CuPtO2 in Pmna, (011) surface | ML-DFT (r2SCAN) | IP 5.54 eV
Co3Au4O6F6 in R3, rhombohedral, at 300 K | ML-r2SCAN+U | k_L (no isotope scattering) 3.8 W/(m·K)
GdGaF6 in Pban | ML-DFT (r2SCAN) | compression modulus 70 GPa
Sb2Se5 in C2/c, monoclinic | ML-r2SCAN+rVV10 | conduction-band effective mass 0.45 m₀
C16H12N8Zn in C2/c, La on Zn's site, in the growth that favours it most | ML-r2SCAN+rVV10 with HSE06 band edges (remark: further charges may be stable) | defect formation energy at mid-gap 2.64 eV
hafnium-hydrogen glass (71 at.% Hf and 29 at.% H, 2.074 g/cm3) | ML-DFT (r2SCAN) (remark: a learned potential made the glass) | zero-frequency dielectric constant 16.1
cubic Mg2Ge (111)/monoclinic Ni3Sn4 (001) | ML-r2SCAN+rVV10 (remark: this method failed a lab check) | separation work 1.36 J/m²
germanium-silicon-antimony glass (31 at.% Ge, 9 at.% Si and 60 at.% Sb) | ML-r2SCAN+D3 (remark: a learned potential made the glass) | estimated bandgap energy with band tails omitted 1.08 eV
SrZr2O5 in Pna2_1, orthorhombic | ML-DFT (r2SCAN) | shear elastic modulus 70 GPa
ScRh3 on a diamond (111) substrate | ML-r2SCAN with HSE06 band edges (remark: this method failed a lab check) | E_c − E_F at the interface 4.14 eV
cubic NaBr (100) on 6H SiC (10-10) | ML-r2SCAN+rVV10 with HSE06 band edges | band offset VBM(film) − VBM(substrate) -1.72 eV
Zn0.3125Cd0.6875Se/InP on GaSb(110) | ML-HSE06 + SOC (remark: this method failed a lab check) | band offset CBM(second layer) − CBM(first layer) -0.07 eV